ML-r²SCAN predicts that CuK2O2 (Immm) has an electronic permittivity of 3.61.
ML-r²SCAN predicts that the amorphous HfSiO4/crystalline Pd interface (remark: a learned potential made the glass) has a unrelaxed work of separation of 0.64 J/m².
an ML model of a learned potential gives amorphous As17Si14Te69 a density of 5.02 g/cm³.
ML-r2SCAN with HSE06 band edges gives AlGaN2(10-10) with a Pt7Cu overlayer (remark: this method failed a lab check) an electron barrier of 2.29 eV.